crystal & space group & system & method & remark & result \\
\hline
BaSi2O5 & Pnma & - & ML-DFT (r2SCAN) & - & shear modulus G 29.6 GPa \\
CrB-type titanium monoboride & - & - & ML-r²SCAN, quasi-harmonic to first order & - & r2SCAN-calculated average linear thermal expansivity at room temperature 5.9 10⁻⁶/K \\
cubic SiC2N4 (100) on cubic InP (110) & - & - & ML-r²SCAN+rVV10 & this method failed a lab check & work of separation per unit area 0.93 J/m² \\
rhombohedral Be4Bi3Ge2 & R3m, rhombohedral & - & ML-DFT (r2SCAN) & - & resistivity ρ at 300 K 27.6 uOhm cm \\
tetragonal DyPd2Ti2(101) slab & P4/nmm, tetragonal & - & ML-DFT (r2SCAN) & - & surface energy γ 1.63 J/m² \\
melt-quenched amorphous SiMgBOxNy (Si:Mg:B = 75:17:8, O:N = 49:51) & - & - & ML-r²SCAN with HSE06's shift & a learned potential made the glass; this method failed a lab check & estimated Tauc optical gap 5.10 eV \\
cubic TaN (100) contact on tetragonal HfGeO4 (001) & - & - & ML-r²SCAN+rVV10 with HSE06 band edges & this method failed a lab check & electron injection barrier 1.33 eV \\
orthorhombic GeO6SeSr & Fddd, orthorhombic & temperature: 300 & ML-DFT (r2SCAN) & - & isotropic average of the lattice thermal conductivity tensor at room temperature without isotopic disorder (phonon Boltzmann equation, r2SCAN meta-GGA) 9.4 W/mK \\